Surrogate-model predictions for real and hypothetical materials.

We ran ML-DFT-r2SCAN on a neutral Si vacancy in YTi2Si4 (I4/mmm) (Si-rich) and found that its defect formation enthalpy ΔHf is 1.21 eV. When a neutral yttrium vacancy in Y8MnFe4Sc2GaO24 (Cc, #9) (Y-rich) is calculated with ML-DFT-r2SCAN, the defect formation enthalpy ΔHf is 8.89 eV. We ran ML-DFT-r2SCAN on a neutral S vacancy in Nb2Pd3S8 (Pbam) (S-rich) and found that its defect formation enthalpy ΔHf is 2.07 eV. When a neutral Sn vacancy in TmSnTePd2 (I-4m2) (Sn-rich) is calculated with ML-DFT-r2SCAN, the defect formation enthalpy ΔHf is 1.27 eV. When a neutral antimony vacancy in ordered Cs2Rb0.5K0.5Sb (P-6m2, #187) (Sb-rich) is calculated with ML-DFT-r2SCAN, the defect formation enthalpy ΔHf is 2.46 eV. We ran ML-DFT-r2SCAN on a neutral zinc vacancy in Zr5ZnSb3 (P63/mcm, #193) (Zn-rich) and found that its defect formation enthalpy ΔHf is 1.25 eV. When a neutral oxygen vacancy in AlRuO4 (P21, #4) (O-rich) is calculated with ML-DFT-r2SCAN, the defect formation enthalpy ΔHf is 2.69 eV. We ran ML-DFT-r2SCAN on a neutral selenium vacancy in Na4Y9Ti12Se15N8 (R-3m, #166) (Se-rich) and found that its defect formation enthalpy ΔHf is 4.23 eV.